## ErPt$_3$–c-BN (001) interface
ML-r²SCAN results
energy per unit interface area: 3.90 J/m²

## C$_5$Ti$_2$W$_3$ (space group P3), (02$\bar{2}$1) surface
ML-GGA-PBEsol results
specific surface energy: 3.09 J/m²

## Ti15Cr6Ga6Sn3As2 (space group I4/mmm), (103) surface
ML-RPBE results
RPBE-calculated sulfur adsorption energy ΔE_S*: -3.15 eV

## Co$_{10}$Fe$_5$Ni$_4$Y (space group C2/m)
ML-r²SCAN results
predicted band gap: 0.00 eV

## CdTe$_{0.875}$S$_{0.125}$–Mg$_{0.4375}$Cd$_{0.5625}$Te heterointerface, strained to CdTe (001)
ML-HSE06 + SOC results
remark: this method failed a lab check
VBM of CdS$_{0.125}$Te$_{0.875}$ relative to Cd$_{0.5625}$Mg$_{0.4375}$Te: 0.25 eV

## BaC$_3$Si (space group P6$_3$/mmc), (0001) surface
ML-RPBE results
RPBE-calculated hydrogen adsorption energy ΔE_H*: 0.01 eV

## amorphous Al$_{32}$Mg$_{5.7}$Ti$_{2.8}$O$_{59.4}$
ML-r²SCAN results
remark: a learned potential made the glass
predicted E$_{gap}$ (incl. tail states): 3.29 eV

## CdN$_8$O$_2$Si$_6$Zn (space group Cc)
ML-r²SCAN results
modulus of elasticity in shear: 94 GPa

## AgCu$_5$Pt$_2$ (space group C2/m)
ML-r²SCAN results
formation energy from the elements: -0.08 eV/atom

## Ge$_{11}$N$_6$Sr$_{14}$ (space group Pmmn)
ML-r²SCAN results
formation energy from the elements: -0.79 eV/atom

## CuMg$_2$Se$_6$ (space group Fmmm)
ML-r²SCAN results
modulus of elasticity in shear: 24.9 GPa

## CuInN$_2$SZr (space group Cmcm)
ML-HSE results
predicted band gap: 1.32 eV

## AlGe6Pt (space group P3112), (10-11) surface
an ML model of the study of adsorption in HSE06+D4 (starting from r²SCAN's structures) results
adsorption energy E$_{ads}$ of H$_2$O calculated using HSE06 with the D4 dispersion correction: -0.89 eV

## Be$_{11}$S$_{12}$Zn$_2$ (space group C2)
ML-r²SCAN results
remark: without LO-TO splitting
ω$_{max}$(Γ): 670 cm⁻¹

## AgGa3Sb2Te2 (space group P-4m2)
ML-r²SCAN+rVV10 results
predicted band gap: 0.19 eV

## Be$_4$RuZn (space group F$\bar{4}$3m), (111) surface
ML-r²SCAN results
ΔE_CO* (r2SCAN): -2.13 eV

## BiO$_6$ScSrTi (space group Pc)
ML-r²SCAN results
modulus of elasticity in shear: 71 GPa

## Sr6HfTi2Bi3O18 (space group Fm-3m)
ML-HSE results
predicted band gap: 0.00 eV

## crystalline Ir on amorphous HfSiO4
ML-r²SCAN results
remark: a learned potential made the glass; this method failed a lab check
effective work function: 5.41 eV

## Ag$_{10}$Al$_8$Ir$_3$Mo$_3$Si$_9$ (space group Pmmm)
ML-r²SCAN results
formation energy from the elements: -0.26 eV/atom

## CaO$_{11}$PbSe$_2$SrTi (space group C2/c)
ML-r²SCAN+U results
orientation-averaged linear expansion coefficient α(300 K): 11.8 ×10⁻⁶ K⁻¹

## RbLuF4 (space group P21/m)
ML-r²SCAN results
remark: without LO-TO splitting
ω$_{max}$(Γ): 476 cm⁻¹

## GaTa$_2$Te$_2$ (space group P2$_1$/m)
ML-HSE results
predicted band gap: 0.00 eV

## Al$_2$Mo$_2$Pt$_9$W$_9$Zn$_2$ (space group P4/mmm)
ML-r²SCAN results
formation energy from the elements: -0.37 eV/atom

## ML MoSSe (S side down) in contact with PdTe$_2$
ML-r²SCAN+rVV10 with HSE06 band edges results
remark: this method failed a lab check
n-type Schottky barrier: 0.49 eV

## Ag$_5$MnSe$_5$ (space group C2/m)
ML-r²SCAN results
electrical resistivity at 300 K: 79 μΩ cm

## Sc5CdSb3 (space group P63/mcm), (10-10) surface
ML-r²SCAN results
workfunction: 4.01 eV

## C4H7ClN2Na2O4Se (space group Imma), N vacancy
ML-r²SCAN+rVV10 with HSE06 band edges results
remark: further charges may be stable
(0/-) thermodynamic transition level above the valence band edge: 2.40 eV

## CaLiO$_4$V (space group Cmcm), point defect Vac$_{O}$, in the growth environment that most promotes this defect
ML-r²SCAN with HSE06 band edges results
remark: further charges may be stable
defect formation energy E^f for a mid-gap Fermi level: 0.81 eV

## Co$_2$Sc$_2$Ti (space group Immm)
ML-r²SCAN results
Drude plasma frequency: 3.03 eV

## Fe$_2$GaMnSc$_2$Sn$_2$ (space group P1)
ML-r²SCAN results
formation energy from the elements: -0.29 eV/atom

## N2TeS2 (space group C2/m)
ML-r²SCAN+rVV10 results
conduction-band effective mass: 0.33 m_e